Properties predicted by machine learning for real and hypothetical materials

crystal; symmetry; method; strongest infrared line's intensity [km/mol]
Ca12As9P; P1; ML-r²SCAN+rVV10 and r²SCAN; 1024
Co2(SO4)(OH)2; #15; ML-r2SCAN meta-GGA; 1353
BaGaAsO; #186; ML-r2SCAN meta-GGA; 918
RbY2Br7; #2; ML-r²SCAN+rVV10 and r²SCAN; 271
Na2SrCdSb2; #26; ML-r²SCAN+rVV10 and r²SCAN; 203
Tl5Nb2Se4Br9; #71; ML-r²SCAN+rVV10 and r²SCAN; 278
Ra3MoO6; P21/c; ML-r2SCAN meta-GGA; 1716
NbRhSn; F-43m; ML-r2SCAN meta-GGA; 1427
RbHfO(AsO4); #19; ML-r²SCAN+U and HSE06; 962
USCl4; #160; ML-r2SCAN meta-GGA; 292
SrMoSiO5; #15; ML-r²SCAN+U and HSE06; 2463
SrPt(BO3)2; #148; ML-r2SCAN meta-GGA; 6854
BaYO(BO3); #51; ML-r2SCAN meta-GGA; 1264
AgAsS3; #12; ML-r2SCAN meta-GGA; 299
Ga5N3Se2S; #25; ML-r2SCAN meta-GGA; 1475
W18CS35; #156; ML-r2SCAN meta-GGA; 125